Read every value below as a machine-learned estimate of what the stated method would give, not as a calculation or measurement. Some random noise has been added.

When the nearest-neighbour pair of Zr at a site normally held by Si and the Ni_Si substitutional defect in Si (Fd-3m) is treated with ML-estimated HSE06, the pair binding energy (neutral charge states, negative if unbound) is 1.8 eV.
If ML-estimated HSE06 is used for Pt at an interstitial site immediately neighbouring Mg occupying one Ge site in Ge, the resulting binding energy (separated minus paired, all defects neutral) is about 1.71 eV.
Method: ML-estimated HSE06; property: pairwise binding energy; structure: a substitutional Pd atom immediately neighbouring a single vanadium atom replacing Si in Si (Fd-3m) (remark: all defects neutral); value: 2.2 eV.
In this work, the defect-pair binding energy (all species neutral, positive for attraction) for the nearest-neighbour configuration of Sn on the Ge sublattice and Ta substituting for Ge in Ge (Fd-3m) at the ML-estimated HSE06 level is 0.2 eV.
In this work, the pair binding energy for Si with the W_i defect sitting right next to the Y-on-Si substitution (remark: all defects neutral) at the ML-estimated HSE06 level is 2.0 eV.
What does ML-estimated HSE06 give for the pairing energy (isolated neutral defects minus neutral pair, positive if bound) of one Ru atom in place of a host Si atom next to the Co_Si substitutional defect in SiGe? about 0.5 eV.
For reference, the ML-estimated HSE06 binding energy (energy released when two neutral defects form a neutral pair) for O occupying one Ge site and substitutional Sr on the Ge site side by side in SiGe (F-43m) is 3.54 eV.
Based on ML-estimated HSE06, the binding energy (separated minus paired, all defects neutral) for Au on the Ge sublattice and a single Ag atom replacing Ge on neighbouring sites in Ge (Fd-3m) is estimated at 0.55 eV.
When the Be-on-Si substitution in the first coordination shell of Ta occupying one Ge site in SiGe is treated with ML-estimated HSE06, the neutral-pair binding energy (positive when the pair is more stable than its separate neutral parts) is 1.20 eV.
In ML-estimated HSE06, the binding energy (neutral pair relative to its separate neutral parts, positive if bound) associated with a pair of adjacent defects in SiGe comprising Pt occupying one Si site and Ca on the Ge sublattice is about 1.8 eV.
ML-estimated HSE06 puts the binding energy of the added interstitial for a vacant site bordered by one Sb in substitutional positions in germanium after capturing one C atom in an interstitial position (remark: all defects neutral) at 3.9 eV.
Based on ML-estimated HSE06, the pair binding energy for SiGe (F-43m) with the Zr interstitial sitting right next to Sc at a site normally held by Si (remark: all defects neutral) is estimated at 2.3 eV.
We consider SiGe (F-43m) containing F occupying one Ge site and Al on the Ge sublattice as nearest neighbours, for which the ML-estimated HSE06 binding energy (separated minus paired, all defects neutral) is 0.8 eV.
In ML-estimated HSE06, the full dissociation energy (cost of separating the cluster into a vacancy and individual dopants, all neutral) associated with a vacancy whose nearest neighbours include one In and two Be in Ge (Fd-3m) is 2.7 eV.
